Learned estimates of DFT results for known or invented materials (not simulated directly)

[ML-r2SCAN+rVV10] Cd2Si2Hg5Te8Se3 (P-1): effective mass (holes) = 0.74 m_0
[ML-r2SCAN+rVV10] C8H8O4W (Aea2): effective mass (holes) = 8.2 m_0
[ML-r2SCAN+U] ScGaNiO4 (Imma): effective mass (holes) = 2.00 m_0
[ML-HSE06 with spin-orbit coupling where it matters, averaged at 300 K, over all directions] Zn2MgS3 (Cmc2_1): HSE06 mean hole effective mass mh* = 1.22 m_0
[ML-r2SCAN+rVV10] PO2F (Pnma): effective mass (holes) = 4.9 m_0
[ML-r2SCAN] orthorhombic perovskite RuGdO3: effective mass (holes) = 2.91 m_0
[ML-r2SCAN+rVV10] C6H12N2O6P2Zn2 (P2_1/c): effective mass (holes) = 6.3 m_0
[ML-r2SCAN+rVV10] C21H14I2O3 (P2_1): effective mass (holes) = 7.7 m_0